| formula | theory | remark | n-type barrier height [eV] |
|---|---|---|---|
| Au5Sn/In2AsP(110) interface | ML-r2SCAN with HSE06 band edges | this method failed a lab check | 0.09 |
| monolayer MoSSe (Se side down) on Mo(110) | ML-r2SCAN+rVV10 with HSE06 band edges | this method failed a lab check | 0.88 |